# Output of a DFT surrogate for known or invented materials

ML-r2SCAN+rVV10 predicts that a-GeO2–BaO–P2O5 (57.6 mol% GeO2, 29.4 mol% BaO, 13 mol% P2O5) (remark: a learned potential made the glass) has an E-modulus of 47 GPa.